# Estimates from a network trained on simulations (not first-principles results)

At the ML-HSE06 + SOC level, the In0.5Ga0.5As0.3125P0.6875/GaAs heterojunction, pseudomorphic on GaSb(110) (remark: this method failed a lab check) shows a conduction band offset (second layer relative to the first layer) of -0.2 eV.

According to ML-HSE06 + SOC, the AlAs0.375Sb0.625/In0.5625Al0.4375As heterojunction, pseudomorphic on InAs(001) (remark: this method failed a lab check) has a conduction band offset (second layer relative to the first layer) of -0.6 eV.

According to ML-HSE06 + SOC, the In0.125Al0.875As0.25Sb0.75/In0.75Al0.25As heterojunction, pseudomorphic on Zn0.125Cd0.875Se(001) (remark: this method failed a lab check) has a conduction band offset (second layer relative to the first layer) of -1.0 eV.

At the ML-HSE06 + SOC level, GaAs0.75Sb0.25/Al0.875Ga0.125P0.6875Sb0.3125 on GaAs(110) (remark: this method failed a lab check) shows a conduction band offset (second layer relative to the first layer) of -0.1 eV.

According to ML-HSE06 + SOC, Al0.8125Ga0.1875As0.625P0.375/AlAs on GaAs(001) (remark: this method failed a lab check) has a conduction band offset (second layer relative to the first layer) of 0.1 eV.

At the ML-HSE06 + SOC level, the InAs/In0.6875Al0.3125As heterojunction, pseudomorphic on In0.17Ga0.83As(110) (remark: this method failed a lab check) shows a conduction band offset (second layer relative to the first layer) of 0.4 eV.

According to ML-HSE06 + SOC, the In0.9375Ga0.0625P/GaAs0.25Sb0.75 heterojunction, pseudomorphic on GaSb(001) (remark: this method failed a lab check) has a conduction band offset (second layer relative to the first layer) of 0.2 eV.

According to ML-HSE06 + SOC, the GaP/AlAs0.25Sb0.75 heterojunction, pseudomorphic on In0.5Al0.5As0.75Sb0.25(001) (remark: this method failed a lab check) has a conduction band offset (second layer relative to the first layer) of 0.8 eV.

At the ML-HSE06 + SOC level, the CdTe/In0.125Ga0.875As0.125Sb0.875 heterojunction, pseudomorphic on GaSb(001) (remark: this method failed a lab check) shows a conduction band offset (second layer relative to the first layer) of -0.3 eV.

At the ML-HSE06 + SOC level, the Al0.75Ga0.25N/In0.125Ga0.875N heterojunction, pseudomorphic on Al0.25Ga0.75N(0001) (remark: this method failed a lab check) shows a conduction band offset (second layer relative to the first layer) of -1.3 eV.

At the ML-HSE06 + SOC level, In0.1875Al0.8125P/In0.5625Ga0.4375As0.0625P0.9375 on GaAs(001) (remark: this method failed a lab check) shows a conduction band offset (second layer relative to the first layer) of 0.2 eV.

According to ML-HSE06 + SOC, CdS0.5625Se0.4375/Si0.03125Ge0.96875 on InP(001) (remark: this method failed a lab check) has a conduction band offset (second layer relative to the first layer) of 0.2 eV.